Surrogate-model predictions

{"compound": "In(101) on Ca-ended CaTiO3(010) (orthorhombic perovskite structure)", "method": "surrogate r2SCAN+rVV10", "remark": "this method failed a lab check: a work of adhesion's change between two substrates", "work of separation [J/m²]": 0.56}
{"compound": "Ge4As2Te7(0001) (R-3m)/SrSb2O6(10-11) (P-31m)", "method": "surrogate r2SCAN+rVV10", "work of separation [J/m²]": 0.38}
{"compound": "Ba(110) on top of Mg-terminated MgB2(0001)", "method": "surrogate r2SCAN+rVV10", "remark": "this method has passed no lab check, and failed one on pairs that react", "work of separation [J/m²]": 1.07}
{"compound": "Fm-3m Au(100) on I4/mmm In(110)", "method": "surrogate r2SCAN+rVV10", "work of separation [J/m²]": 2.15}
{"compound": "V8N(100) (P42/mnm)/Sr3Sn2O7(100) (Cmcm)", "method": "surrogate r2SCAN+rVV10", "remark": "this method failed a lab check: work of separation", "work of separation [J/m²]": 1.6}
{"compound": "ScAlN2(110) (Pmc21) [wurtzite (10-10)]/BaGeF6(01-12) (R-3m)", "method": "surrogate r2SCAN+rVV10", "work of separation [J/m²]": 1.08}
{"compound": "Ni2Ge(001) (Pnma)/Cu3Ge(100) (Pmmn)", "method": "surrogate r2SCAN+rVV10", "work of separation [J/m²]": 3.06}
{"compound": "CoGa(110) (Pm-3m)/InP(110) (F-43m)", "method": "surrogate r2SCAN+rVV10", "remark": "this method failed a lab check: work of separation", "work of separation [J/m²]": 1.78}